Estimates for ideal, clean interfaces

Compound & Functional & Remark & Work of interfacial separation [J/m²] \\
\hline
CaF$_2$(111) [Fm-3m] with a BiI$_3$(0001) [R-3] overlayer & estimated r2SCAN+rVV10 & - & 0.2 \\
ThNi$_2$(10-11) [P6/mmm] with a CrB(111) [Cmcm] overlayer & estimated r2SCAN+rVV10 & - & 3.72 \\
CdTe(110) [F-43m] with a ScPt(110) [Pm-3m] overlayer & estimated r2SCAN+rVV10 & this method failed a lab check: work of separation & 1.32 \\
C(100) [Fd-3m] with an InGaN$_2$(100) [Pmc2$_1$] [wurtzite (11-20)] overlayer & estimated r2SCAN+rVV10 & - & 4.55 \\